{"formula": "non-crystalline titanium lanthanum silicon oxide (La/(Ti+La+Si) = 0.3, Si/(Ti+La+Si) = 0.15)", "xc": "ML-r2SCAN+rVV10", "remark": "a learned potential made the glass", "energy of formation ΔE_f [eV atom⁻¹]": -3.44}
{"formula": "non-crystalline LaBON (22.1 at.% La, 21.3 at.% B, 39.6 at.% O and 17 at.% N)", "xc": "ML-r2SCAN+rVV10", "remark": "a learned potential made the glass", "energy of formation ΔE_f [eV atom⁻¹]": -2.69}
{"formula": "non-crystalline Ni-H-N-Ca (10 at.% H, 7 at.% N and 6 at.% Ca, balance Ni, ρ = 2.751 g/cm³)", "xc": "ML-r2SCAN+rVV10", "remark": "a learned potential made the glass", "energy of formation ΔE_f [eV atom⁻¹]": 0.21}
{"formula": "non-crystalline indium zinc aluminum gallium oxide (Zn/(In+Zn+Al+Ga) = 0.24, Al/(In+Zn+Al+Ga) = 0.12, Ga/(In+Zn+Al+Ga) = 0.08)", "xc": "ML-r2SCAN+rVV10", "remark": "a learned potential made the glass", "energy of formation ΔE_f [eV atom⁻¹]": -1.92}
{"formula": "non-crystalline Si0.356C0.644:H (10 at.% H, ρ = 2.279 g/cm³)", "xc": "ML-r2SCAN+rVV10", "remark": "a learned potential made the glass", "energy of formation ΔE_f [eV atom⁻¹]": 0.39}
{"formula": "amorphous Si60Al25P15 oxide", "xc": "ML-r2SCAN+rVV10", "remark": "a learned potential made the glass", "energy of formation ΔE_f [eV atom⁻¹]": -2.91}
{"formula": "amorphous P49Si22Hf15Ta14 oxide", "xc": "ML-r2SCAN+rVV10", "remark": "a learned potential made the glass", "energy of formation ΔE_f [eV atom⁻¹]": -2.77}
{"formula": "non-crystalline Te-Ge-Se-Sb (21 at.% Ge, 16 at.% Se and 8 at.% Sb, balance Te)", "xc": "ML-r2SCAN+rVV10", "remark": "a learned potential made the glass", "energy of formation ΔE_f [eV atom⁻¹]": 0.00}
{"formula": "non-crystalline tin barium tantalum oxide (Ba/(Sn+Ba+Ta) = 0.31, Ta/(Sn+Ba+Ta) = 0.08)", "xc": "ML-r2SCAN+rVV10", "remark": "a learned potential made the glass", "energy of formation ΔE_f [eV atom⁻¹]": -2.24}
{"formula": "non-crystalline Mg-H (29 at.% H, balance Mg, ρ = 2.072 g/cm³)", "xc": "ML-r2SCAN+rVV10", "remark": "a learned potential made the glass", "energy of formation ΔE_f [eV atom⁻¹]": -0.03}
{"formula": "amorphous Si66Ca22B12 oxynitride with 60% N", "xc": "ML-r2SCAN+rVV10", "remark": "a learned potential made the glass", "energy of formation ΔE_f [eV atom⁻¹]": -1.87}
{"formula": "non-crystalline S-Ge-Ga-Si (15 at.% Ge, 11 at.% Ga and 11 at.% Si, balance S)", "xc": "ML-r2SCAN+rVV10", "remark": "a learned potential made the glass", "energy of formation ΔE_f [eV atom⁻¹]": -0.49}